Estimates, from a fitted model

# ML-estimated energy gap [eV]; ML-estimated Debye temperature [K]; ML-estimated thermal conductivity [W/(m K)]; ML-estimated formation enthalpy [eV per atom]
Fe0.17Zr0.9Nb0.1Se2 is 0.31, 244, 1.31, -1.37
AgScS1Se1 is 1.64, 232, 1.05, -1.32
Ca0.98Sr0.02La2S4 is 2.71, 292, 1.43, -2.45
KInW2S8 is 2.15, 169, 1.55, -0.69
AlSe is 2.32, 243, 14.3, -0.98
Zn0.99In0.01Te is 2.27, 223, 10.1, -0.60
CuInS1.73Se0.27 is 1.34, 262, 2.91, -0.59
BaZnBr4 is 5.39, 152, 0.62, -1.88
Cs2Cu4S9Sm4 is 1.92, 259, 0.91, -1.63
BS0.02N0.98 (space group P-6m2) is 5.85, 828, 236, -1.32
Ta2Na3AsO11 is 4.12, 354, 1.48, -2.31
PMoSe is 0.82, 350, 10.5, -0.66
SiPdO3 is 2.73, 380, 12.1, -2.08
Ca12H28N2O9 is 4.64, 478, 2.52, -1.31
Li0.92Na0.08InO2 (space group R-3m) is 4.14, 457, 4.62, -2.01
HfTe0.35S1.65 is 1.13, 217, 3.71, -1.64
MnAg2(PS3)2 is 2.29, 207, 0.90, -0.46
KBe4Ga5Te12 is 1.64, 198, 2.09, -0.51
Cu2PbSnSSe3 is 1.05, 199, 0.77, -0.39
Tl0.05Cs0.95NaZrS3 is 2.30, 219, 0.78, -1.67
Cu0.3Tl2.7TaS4 is 1.87, 133, 0.454, -0.69
AgSn(PS3)2 is 2.06, 214, 1.08, -0.33
YbSb0.5V1.5S4 is 0.54, 311, 1.42, -1.37
KNb0.8Ta0.2O3 is 3.24, 442, 2.96, -2.80
Ce0.7Pr0.3O2 is 3.06, 433, 6.9, -3.70
Rb2NaGaAs2 is 1.06, 201, 0.89, -0.60
CsSnP is 1.03, 189, 1.35, -0.46
Cu1.8Na0.2HgSnTe4 is 0.46, 173, 1.16, -0.23
Na3YCl5.88F0.12 is 6.35, 244, 1.20, -2.34
Tl6SF4 (space group P4/mnc) is 2.35, 119, 0.57, -1.37
S2Se2Sr2Ti is 0.74, 253, 0.72, -1.94
Ba2Zn(ScO2)6 is 4.83, 507, 2.43, -3.57